Compound & Method & Remark & W_sep [J m-2] \\
\hline
Cd(0001) on MgB-ended MgB2(10−14) (aluminium diboride structure) & ML-r²SCAN+rVV10 & this method failed a lab check & 1.32 \\